Approximate values: calculated results with some random noise added.

With exchange and correlation described by approximate hybrid DFT (HSE06), the pair binding energy for neutral defects (positive = bound) for Sc on Al's site next to Si on Al's site in wurtzite AlN (P63mc) is about 0.73 eV.
Approximate hybrid DFT (HSE06) | a germanium–oxygen divacancy (V_Ge–V_O) in rutile GeO2 (remark: v_Ge–v_O can rearrange into a lower defect; v_Ge(0) can rearrange into a lower defect; the host may rearrange around v_Ge(0); v_Ge can rearrange into a lower defect) | pair binding energy for neutral defects (positive = bound) | about 5.48 eV
This section concerns Al substituting for Hf neighboring an O monovacancy (Al_Hf–V_O) in monoclinic ordered Hf0.5Zr0.5O2 (Pc, modeled as an ordered alloy), whose pair binding energy for neutral defects (positive = bound) in approximate hybrid DFT (HSE06) is 3.6 eV.
Approximate hybrid DFT (HSE06) puts the pair binding energy for neutral defects (positive = bound) for substitutional Bi neighboring substitutional Ge (Bi_Si–Ge_Si) in Si at 0.1 eV.
Evaluating the pair binding energy for neutral defects (positive = bound) for Be substituting for Al neighboring Si substituting for Al (Be_Al–Si_Al) in AlAs with approximate hybrid DFT (HSE06) gives 2.0 eV.
The value we adopt for the approximate hybrid DFT (HSE06) pair binding energy for neutral defects (positive = bound) of Mg substituting for Ti neighboring H in an interstitial position (Mg_Ti–H_i) in anatase (TiO2) is 3.1 eV.
If you need the pair binding energy for neutral defects (positive = bound) for Ti on Ga's site next to Zn on Ga's site in β-Ga2O3 (C2/m), approximate hybrid DFT (HSE06) gives about 3.32 eV.
For Mg substituting for Si neighboring H in an interstitial position (Mg_Si–H_i) in alpha-quartz SiO2 (remark: the host may rearrange around Mg_Si(0)), approximate hybrid DFT (HSE06) gives the pair binding energy for neutral defects (positive = bound) as about 5.7 eV.
